Estimates for ideal, clean interfaces

Within estimated r2SCAN+rVV10, P4/mmm CoPt(100) on Pmc21 AlGaN2(010) [wurtzite (10-10)] (remark: this method failed a lab check: work of separation) is found to have an interfacial work of separation of 2.2 J/m2.

Within estimated r2SCAN+rVV10, an Al$_3$Sc (111) coating on β-gallia-structured Al$_2$O$_3$ (100) (remark: this method failed a lab check: a work of adhesion's change between two substrates) is found to have an interfacial work of separation of 0.45 J/m2.

the Ca (100)/Mo$_3$Si (100) interface was studied in estimated r2SCAN+rVV10, where its interfacial work of separation equals 2.29 J/m2.

P-6m2 TaN(11-20) on Cmcm SrSn(010) was studied in estimated r2SCAN+rVV10, where its interfacial work of separation equals 2.16 J/m2.

the ScPt (110)/Rb$_2$P$_3$ (001) interface was studied in estimated r2SCAN+rVV10 (remark: this method failed a lab check: work of separation), where its interfacial work of separation equals 0.41 J/m2.

Within estimated r2SCAN+rVV10, the HoRh (110)/SrH$_2$ (100) interface (remark: this method failed a lab check: work of separation) is found to have an interfacial work of separation of 1.49 J/m2.

the fcc Co (100)/CoSi (110) interface was studied in estimated r2SCAN+rVV10, where its interfacial work of separation equals 3.9 J/m2.

the La$_2$O$_2$Te (101)/SrSi$_6$N$_8$ (010) interface was studied in estimated r2SCAN+rVV10, where its interfacial work of separation equals 0.66 J/m2.

Within estimated r2SCAN+rVV10, the ZrTe$_5$ (010)/NbSi$_2$ (10$\bar{1}$1) interface is found to have an interfacial work of separation of 1.13 J/m2.

Within estimated r2SCAN+rVV10, P63/mmc Cr2AlC(0001) on Pm-3m YPd3(111) is found to have an interfacial work of separation of 4.28 J/m2.

the TaRu (101)/Co$_2$AlSi$_2$ (01$\bar{1}$1) interface was studied in estimated r2SCAN+rVV10, where its interfacial work of separation equals 3.83 J/m2.

Pm-3n V3Sb(111) on Fm-3m Cs2PtCl6(111) was studied in estimated r2SCAN+rVV10 (remark: this method failed a lab check: work of separation), where its interfacial work of separation equals 1.56 J/m2.

Within estimated r2SCAN+rVV10, the Hf$_3$Ge$_2$ (100)/Mo (110) interface is found to have an interfacial work of separation of 3.99 J/m2.

the Co$_2$MnSi (110)/FeSe$_2$ (010) interface was studied in estimated r2SCAN+rVV10 (remark: this method failed a lab check: work of separation), where its interfacial work of separation equals 1.9 J/m2.

Within estimated r2SCAN+rVV10, the TiAlN$_2$ (110) [rock salt (100)]/InGaAs$_2$ (100) [zincblende (110)] interface (remark: this method failed a lab check: work of separation) is found to have an interfacial work of separation of 0.86 J/m2.

Within estimated r2SCAN+rVV10, the Sc$_2$C (0001)/NbP (103) interface is found to have an interfacial work of separation of 3.47 J/m2.

Within estimated r2SCAN+rVV10, the cubic ZrO$_2$ (110)/ScPO$_4$ (110) interface is found to have an interfacial work of separation of 1.61 J/m2.

Within estimated r2SCAN+rVV10, a Li (110) coating on Y-terminated YB$_2$ (0001) (remark: this method has passed no lab check, and failed one on pairs that react) is found to have an interfacial work of separation of 1.4 J/m2.

Within estimated r2SCAN+rVV10, a Ce (111) coating on Ta-terminated tungsten carbide-structured TaN (10$\bar{1}$1) (remark: this method has passed no lab check, and failed one on pairs that react) is found to have an interfacial work of separation of 3.35 J/m2.

the Au (110)/TbHg (110) interface was studied in estimated r2SCAN+rVV10, where its interfacial work of separation equals 2.86 J/m2.

Within estimated r2SCAN+rVV10, the TiH$_2$ (112)/CaZnF$_4$ (001) interface (remark: this method failed a lab check: work of separation) is found to have an interfacial work of separation of 1.06 J/m2.

Within estimated r2SCAN+rVV10, the Li$_2$Te (111)/YOF (0001) interface is found to have an interfacial work of separation of 0.37 J/m2.

Within estimated r2SCAN+rVV10, Fm-3m Pt(110) on P42/mnm TaO2(100) is found to have an interfacial work of separation of 2.65 J/m2.

Within estimated r2SCAN+rVV10, the CuInSe$_2$ (101)/KHoS$_2$ (0001) interface is found to have an interfacial work of separation of 0.28 J/m2.

Within estimated r2SCAN+rVV10, Cmcm NiB(010) on I41/amd HfSiO4(110) (remark: this method failed a lab check: work of separation) is found to have an interfacial work of separation of 0.81 J/m2.

Fd-3m YIr2(100) on C2/m CoGe(001) was studied in estimated r2SCAN+rVV10, where its interfacial work of separation equals 3.58 J/m2.

Within estimated r2SCAN+rVV10, the ZrSi$_2$ (010)/TlF (100) interface (remark: this method failed a lab check: work of separation) is found to have an interfacial work of separation of 1.44 J/m2.

Within estimated r2SCAN+rVV10, a Sr (111) coating on Ta$_3$N$_5$ (011) (remark: this method failed its lab check) is found to have an interfacial work of separation of 2.11 J/m2.

P63/mmc TiSe(10-10) on Fm-3m Au(111) was studied in estimated r2SCAN+rVV10, where its interfacial work of separation equals 1.19 J/m2.

Within estimated r2SCAN+rVV10, the Cd (0001)/VRh$_3$ (100) interface is found to have an interfacial work of separation of 3.1 J/m2.

Within estimated r2SCAN+rVV10, the TaNi$_2$ (110)/Nb$_2$B$_3$ (010) interface is found to have an interfacial work of separation of 4.4 J/m2.

the MoN (10$\bar{1}$0)/LiPd (10$\bar{1}$0) interface was studied in estimated r2SCAN+rVV10, where its interfacial work of separation equals 2.76 J/m2.